ML-r²SCAN predicts that SnBeAg$_2$S$_4$ (I$\bar{4}$) has an electronic permittivity by r2SCAN of 6.66.
ML-r²SCAN gives MnYRbSe$_3$ (Cmcm) an electronic permittivity by r2SCAN of 4.98.
ML-r²SCAN+rVV10 gives amorphous Si90La5P5 oxide (remark: a learned potential made the glass) a formation energy of -2.98 eV/atom.
ML-r²SCAN+rVV10 gives Pb$_6$S$_5$ (C2/m) a plasma frequency of 1.23 eV.
ML-r²SCAN predicts that SiPt2 (C2/m) has a predicted band gap of 0.00 eV.
ML-r²SCAN+rVV10 with HSE06 band edges gives FeSi(100) [P2$_1$3]/CuInSe$_2$(110) [I$\bar{4}$2d] a valence offset (film less substrate) of 0.01 eV.
ML-HSE06 with spin–orbit coupling predicts that the In$_{0.75}$Ga$_{0.25}$As$_{0.4375}$P$_{0.5625}$–Al$_{0.5}$Ga$_{0.5}$As$_{0.1875}$P$_{0.8125}$ heterointerface grown on GaAs(001) (remark: this method failed a lab check) has an electron barrier from the first layer into the second of 0.27 eV.
ML-HSEsol predicts that CdSrSbF (P4/nmm) has a predicted band gap of 1.09 eV.
ML-r²SCAN predicts that IrFr$_2$Na$_2$O$_4$ (C2/m) has a hole mass of 18.6 m_e.
ML-r²SCAN+rVV10 predicts that amorphous aluminum calcium oxynitride (Ca/(Al+Ca) = 0.41, N/(N+O) = 0.5) (remark: a learned potential made the glass) has a formation energy of -2.24 eV/atom.
ML-r²SCAN predicts that Y3Ir on amorphous HfO2 with 2 O/nm² between them (remark: a learned potential made the glass; this method failed a lab check) has an effective work function of 3.32 eV.
ML-GGA-PBEsol gives the (111) surface of NbFeRh6 (P4/mmm) a work function of 4.63 eV.
ML-r²SCAN predicts that amorphous Ta$_{0.78}$N$_{0.22}$ (remark: a learned potential made the glass) has a formation energy of -0.36 eV/atom.
ML-r²SCAN with HSE06 band edges gives the Si(110)–Sc$_3$RuC$_4$ interface, with Sr segregation (remark: this method failed a lab check) an electron barrier of 0.40 eV.
ML-r²SCAN predicts that Ti$_3$GeN (Cmcm) has a formation energy of -1.26 eV/atom.
ML-r²SCAN+rVV10 with HSE06 band edges gives Ta(110) on LiF(001) (rock salt structure) an electron barrier of 5.02 eV.
ML-r²SCAN predicts that VHfN (P4/nmm) has a phonon-limited resistivity at 300 K of 18.1 μΩ cm.
ML-r²SCAN+rVV10 predicts that amorphous Si85B9Zr6 oxynitride with 89% N (remark: a learned potential made the glass) has a density of 3.14 g/cm³.
ML-r²SCAN+rVV10 gives LaB$_6$(111) [Pm$\bar{3}$m] grown on Ag$_2$GeS$_3$(100) [Cmc2$_1$] (remark: this method failed a lab check) a work of separation of 0.59 J/m².
an ML model of the study of a defect (r²SCAN+rVV10, against HSE06's band edges) gives interstitial hydrogen in MoSeBr (F$\bar{4}$3m) (remark: further charges may be stable) a defect's formation energy in mid-gap, under the growth that favours it of 2.00 eV.
ML-r²SCAN+rVV10 gives the (111) facet of LaTe$_2$ (I4/mcm) a surface energy of 0.63 J/m2.
ML-r²SCAN gives the (114) facet of GaZnRh$_2$ (P4/mmm) an adsorption energy of H by r2SCAN of -0.59 eV.
ML-r²SCAN predicts that the (0001) facet of Ag$_2$CaTe$_2$ (P$\bar{3}$m1) has a surface energy of 0.30 J/m2.
ML-r²SCAN gives BaLaNbVO6 (I-4) a formation energy of -3.16 eV/atom.
ML-r²SCAN gives Cd$_4$Mg$_2$Na$_2$Te$_6$SeO (P$\bar{1}$) a predicted band gap of 1.20 eV.
ML-HSE gives UO$_3$ (C2/m) an electronic permittivity of 4.44.
ML-r²SCAN with HSE06 band edges gives VNi3 on InGaAs2(110) (remark: this method failed a lab check) an electron barrier of -0.14 eV.
ML-r²SCAN gives Cs$_2$ZnCr$_4$O$_{14}$·2H$_2$O (P$\bar{1}$) a static dielectric constant of 6.22.
ML-r²SCAN+rVV10 gives Co$_2$FeAl(100) [Fm$\bar{3}$m] grown on V$_3$Sn(100) [Pm$\bar{3}$n] (remark: this method failed a lab check) a work of separation of 5.11 J/m².
ML-r²SCAN gives the (111) facet of Mo$_7$W$_{24}$Ge (Fm$\bar{3}$m) a work function of 4.40 eV.
ML-r²SCAN predicts that the GaAs(100)–Mo$_5$Si$_3$ interface has an interface energy of 1.60 J/m².
ML-HSE predicts that N$_{17}$H$_{22}$O$_5$S (P1) has a predicted band gap of 3.48 eV.